Estimates, from a fitted model

Table. ML-estimated elastic stiffness constant C11 [GPa].
AlBP2 = 203
ZrBr3I0.1 = 31.4
Cs3P2Br9 = 22.9
Cs3P5O9 = 34.0
LaFe = 62
P4SnCd7Cl6 = 64
YbNi2Si2N = 258
MgCl0.8F1.2 [R-3m] = 125
GaBS2O = 65
Ta0.1Nb0.9 = 249
Fe0.89Li0.11 = 181
Cd3Al2Ge3O12 = 260
Ga3Ni = 171
MnGaCu2 = 123
Al0.8Co6.32Mo0.044W0.836 = 282
Al1.9Ga1.1Co2 = 259